Surrogate-model predictions

crystal & space group & system & theory & remark & result \\
\hline
4H-SiC & P63mc & K on Si's site next to Mg on Si's site & ML-predicted HSE06 & - & binding energy ((K$_{Si}$–Mg$_{Si}$)$^{1+}$ formed from K$_{Si}^{1+}$ + Mg$_{Si}^{0}$, positive if bound) 1.48 eV \\
HfO$_{2}$ & #14 & interstitial Ru (Ru$_{i}$) diffusion, monoclinic, charge state 0 & ML-predicted r2SCAN & - & migration barrier 2.67 eV \\
theta-Al$_{2}$O$_{3}$ & - & pair made of an O interstitial and a C dopant on an O site & ML-estimated HSE06 & shallow levels aren't counted & (4-/2-) charge transition level above the VBM 5.56 eV \\
alpha-GaN & - & pair made of a Sn dopant on a Ga site and a Mo dopant on a Ga site & estimated HSE06 & - & binding energy ((Mo$_{Ga}$–Sn$_{Ga}$)$^{4+}$ formed from Mo$_{Ga}^{3+}$ + Sn$_{Ga}^{1+}$, positive if bound) -1.45 eV \\